Within ML-r2SCAN, Ag3(TeS4)F (P-43m) is found to have a total infrared intensity of 1915 km/mol. TmKAl (Pnma) was studied in ML-r2SCAN, where its universal anisotropy index equals 1.2. Within ML-r2SCAN+rVV10, Sr$_{3}$Ag (Cmcm) is found to have a cohesive energy with spin-orbit coupling of 2.4 eV/atom. Cu$_{2}$HgRuSe$_{4}$ (P2$_{1}$/m) was studied in ML-r2SCAN+rVV10, where its absorption of a small sphere in water (400 to 700 nm) equals 16 μm²/μm³. Within ML-r2SCAN, RaZnO$_{2}$ (R$\bar{3}$m) is found to have an estimated least direct gap slope with log volume of -1.8 eV. CrRhAs (P$\bar{6}$2m) was studied in ML-r2SCAN, where its volume equals 15 Å³/atom. Ga$_{3}$NiGe$_{4}$Ru$_{6}$Pt$_{4}$ (I$\bar{4}$) was studied in ML-r2SCAN, where its rms Fermi velocity equals 3.2 ×10⁵ m/s. Within ML-r2SCAN+rVV10, a-Mg$_{0.87}$Al$_{0.13}$O$_{0.81}$N$_{0.17}$ (remark: a learned potential made the glass) is found to have a mean coordination of the cations of 4.5. Ga3FeSi3RhO12 (P-1) (at 300 K) was studied in ML-r2SCAN+U, where its median speed (heat carriers) equals 3.6 km/s. Ba4AsBr5 (Immm) was studied in ML-r2SCAN + SOC, where its conduction spin splitting coefficient α equals 0.000 eV Å. Within ML-r2SCAN+U, MnCrF$_{6}$ (P$\bar{1}$) is found to have a magnon bandwidth of 24 meV. Within ML-r2SCAN, holmium pyrogermanate (Ho$_{2}$Ge$_{2}$O$_{7}$) (R$\bar{3}$m) is found to have an electron polaron binding of 120 meV.